A fitted model's guesses for possibly hypothetical materials (not first-principles results)

Task: estimate the ML-r²SCAN+rVV10 result for amorphous Si73B27 oxynitride with 23% N (remark: a learned potential made the glass).
Answer: Young's modulus of elasticity 81 GPa

Task: estimate the ML-r²SCAN+rVV10 result for Ca<sub>4</sub>Sb<sub>2</sub>O(001) with a PtP<sub>2</sub>(110) overlayer (remark: this method failed a lab check).
Answer: work of separation 1.04 J/m2

Task: estimate the ML-r²SCAN result for an amorphous SiO<sub>2</sub>–HfO<sub>2</sub> dielectric stack incorporating a layer of La–Th–O with cation fractions of 75% La and 25% Th (remark: a learned potential made the glass; this method failed a lab check; the HfO2 is largely crystalline).
Answer: ΔV<sub>th</sub> -0.577 V

Task: estimate the ML-r²SCAN with HSE06 band edges result for a Zn antisite on the Te site in cubic ZnBe<sub>3</sub>Te<sub>4</sub> in P-43m (remark: further charges may be stable).
Answer: donor level (+1/0) above E<sub>v</sub> 1.13 eV

Task: estimate the ML-r²SCAN+rVV10 result for monoclinic RbPrHgS<sub>3</sub> in Pm.
Answer: bulk modulus 33.4 GPa

Q: What does ML-r²SCAN with hybrid band edges give for amorphous La0.6Be0.4O1.3 on GaP (remark: a learned potential made the glass; this method failed a lab check)?
A: The conduction band offset (La<sub>0.6</sub>Be<sub>0.4</sub>O<sub>1.3</sub> relative to GaP) is 1.60 eV.

Q: What does ML-r²SCAN give for Na3Cu(NO3)(As2O7)·3H2O in P21/m?
A: The hole effective mass m<sub>h</sub>* is 27.8 mₑ.

Q: What does ML-r²SCAN give for rhombohedral MgZn<sub>7</sub>Co<sub>15</sub>GaS<sub>32</sub> in R3m?
A: The estimated E<sub>gap</sub> is 0.84 eV.

Q: What does ML-r²SCAN give for a dilute Mo solute in Ge in I4/mmm?
A: The enthalpy of solution from the pure element is 1.52 eV.

Q: What does ML-r²SCAN give for the (0001) face of rhombohedral Li<sub>2</sub>LaCu<sub>9</sub> in R-3m?
A: The electron work function is 3.25 eV.

Task: estimate the ML-r²SCAN result for hexagonal La<sub>10</sub>Al<sub>25</sub>CdP in P-6m2.
Answer: shear modulus 43.7 GPa

Q: What does ML-r²SCAN give for the AlGaN<sub>2</sub>(000-1)/YC<sub>2</sub> interface?
A: The interfacial energy is 0.82 J/m2.